{"compound": "intermetallic Sc3Pt4Fe", "space_group": "P4/mmm", "method": "ML-DFT (r2SCAN)", "electronic density of states at the Fermi level N(EF) [per eV per atom]": 0.508}
{"compound": "hexagonal Ru(10-10) deposited on CsCl-type NdHg(110)", "method": "ML-r2SCAN+rVV10", "contact potential difference Φ(film) − Φ(substrate) [eV]": 1.43}
{"compound": "InSc6Si2Se3", "space_group": "C2/m", "method": "ML-DFT (r2SCAN)", "ωp,min [eV]": 1.98}
{"compound": "FeCaSr3RaO7", "space_group": "Pm", "method": "ML-DFT (r2SCAN)", "magnetic transition temperature (MFA) [K]": 40}